Estimated by a model fitted to DFT

Compound  Functional  Remark  Work per unit area to separate the interface into two free surfaces [J/m2]
Pd₁₆S₇(110) covered by V₂AlC(0001)  ML-predicted r2SCAN+rVV10  -  4.41
Mg₂V₂O₇(001) covered by TaP(001)  ML-predicted r2SCAN+rVV10  this method failed a lab check: work of separation  2.7